Machine-learning estimates, not calculations

CuAu-I ordered In0.5Ga0.5As (space group P-4m2), S_As–O_As center, modeled as an ordered alloy; surrogate hybrid DFT (HSE06); binding energy (positive if they attract) (between neutral defects): 0.12 eV